Surrogate-model predictions

[ML-estimated r2SCAN+rVV10] Fm-3m CdO(100)/P-4m2 InGaAs2(112) [zincblende (110)]: work of separation (WoS) = 0.7 J m-2
[ML-estimated r2SCAN+rVV10] Fm-3m TiN(100)/Pnma GdAlO3(001) (remark: this method failed a lab check: work of separation): work of separation (WoS) = 1.5 J m-2
[ML-estimated r2SCAN+rVV10] TiN(001)/MoC(10−10) interface (remark: this method has passed no lab check, and failed one on pairs that react): interfacial cleavage energy = 2.3 J m-2
[ML-estimated r2SCAN+rVV10] P2_1/c MoO2(100)/Fddd TiSi2(001): work of separation (WoS) = 2.4 J m-2
[ML-estimated r2SCAN+rVV10] Fm-3m Co2FeAl(110)/I4/mmm WSi2(110): work of separation (WoS) = 4.3 J m-2
[ML-estimated r2SCAN+rVV10] Fm-3m CaS(100)/P-3m1 La2O2Se(01-11): work of separation (WoS) = 1 J m-2
[ML-estimated r2SCAN+rVV10] Fm-3m TiC(100)/I4/mcm Ta2Si(101): work of separation (WoS) = 3.5 J m-2
[ML-estimated r2SCAN+rVV10] Cmcm CrB(021) on Pm-3m ThRh3(111): work of separation (WoS) = 5.3 J m-2
[ML-estimated r2SCAN+rVV10] Pm-3m Ti3AlC(100)/I4/mmm OsAl2(001) (remark: this method failed a lab check: work of separation): work of separation (WoS) = 3.1 J m-2
[ML-estimated r2SCAN+rVV10] P-3m1 Ge2Sb2Te5(0001)/Fm-3m Li2O(111): work of separation (WoS) = 0.3 J m-2
[ML-estimated r2SCAN+rVV10] Fm-3m Al(100)/P-6m2 TaN(10-10): work of separation (WoS) = 2.8 J m-2
[ML-estimated r2SCAN+rVV10] Pm-3m TmMg(100)/I4/mmm TiAl3(112): work of separation (WoS) = 2.6 J m-2
[ML-estimated r2SCAN+rVV10] Fd-3m LaRu2(111)/Pnma BaCu2S2(001) (remark: this method failed a lab check: work of separation): work of separation (WoS) = 2.7 J m-2
[ML-estimated r2SCAN+rVV10] Cmcm ZrSi(010)/Fm-3m K2Pt(111) (remark: this method failed a lab check: work of separation): work of separation (WoS) = 0.5 J m-2
[ML-estimated r2SCAN+rVV10] Pt(111)/Cu2O(111) interface (remark: this method failed a lab check: a work of adhesion's change between two substrates): interfacial cleavage energy = 2.3 J m-2
[ML-estimated r2SCAN+rVV10] Pm-3m TiIr3(110)/I-42d CuAlSe2(110) (remark: this method failed a lab check: work of separation): work of separation (WoS) = 2.7 J m-2